ML-r²SCAN+rVV10 predicts that LaCa7N3 [P3m1, trigonal] has a 450 nm reflectance of 20.1 %.

ML-r2SCAN meta-GGA gives Ca3Si2 [Cmcm, orthorhombic] a 450 nm reflectance of 43.6 %.

ML-r2SCAN meta-GGA gives Co2VAgCa [I-4m2, tetragonal] a 450 nm reflectance of 55.1 %.

ML-r2SCAN meta-GGA predicts that La2Pd6Au [P-3m1] has a 450 nm reflectance of 49.6 %.

ML-r2SCAN meta-GGA gives WTa3 [P4/m, tetragonal] a 450 nm reflectance of 48.7 %.

ML-r2SCAN meta-GGA gives Ni2SmSi2 [I4/mmm, tetragonal] a 450 nm reflectance of 38.0 %.

ML-r²SCAN+rVV10 predicts that SrZr5P6 [C2/m] has a 450 nm reflectance of 37.5 %.

ML-r2SCAN meta-GGA predicts that La3Sn [P4/mmm] has a 450 nm reflectance of 55.3 %.

ML-r2SCAN meta-GGA predicts that Au4PdHf [C2/m, monoclinic] has a 450 nm reflectance of 48.3 %.

ML-r2SCAN meta-GGA gives AuTiHf [P4/nmm, tetragonal] a 450 nm reflectance of 55.4 %.

ML-r2SCAN meta-GGA gives Sn2Pt [P2_1, monoclinic] a 450 nm reflectance of 59.1 %.

ML-r2SCAN meta-GGA gives Ni9Mg3N2P [P-3m1, trigonal] a 450 nm reflectance of 40.9 %.

ML-r2SCAN meta-GGA predicts that ScZr6Al2 [P-3] has a 450 nm reflectance of 54.8 %.

ML-r2SCAN meta-GGA predicts that Mg3Zr2Si6Sn6 [P-1, triclinic] has a 450 nm reflectance of 61.9 %.

ML-r2SCAN meta-GGA predicts that PdCu2Si [Cmcm, orthorhombic] has a 450 nm reflectance of 52.4 %.

ML-r²SCAN+rVV10 gives SrTiZn [Pnma] a 450 nm reflectance of 50.2 %.

ML-r2SCAN meta-GGA gives PdZr4N3 [P6_3/mmc, hexagonal] a 450 nm reflectance of 51.6 %.

ML-r²SCAN+rVV10 gives Cu7Zn4CaTe12 [Cc, monoclinic] a 450 nm reflectance of 22.6 %.

ML-r2SCAN meta-GGA predicts that Al2Ni2Ca [P4/nmm, tetragonal] has a 450 nm reflectance of 58.8 %.

ML-r2SCAN meta-GGA gives Pt2ZnTi5 [I4/mcm, tetragonal] a 450 nm reflectance of 47.7 %.

ML-r2SCAN meta-GGA gives Hf4SnC2Bi [P-6m2, hexagonal] a 450 nm reflectance of 44.9 %.

ML-r2SCAN meta-GGA predicts that Zn3IrLa [P4/nmm, tetragonal] has a 450 nm reflectance of 47.6 %.

ML-r2SCAN meta-GGA gives La2Ir3ScSi4 [P-4m2] a 450 nm reflectance of 43.4 %.

ML-r2SCAN meta-GGA predicts that AlCo3Au4Y2 [P-4m2, tetragonal] has a 450 nm reflectance of 52.0 %.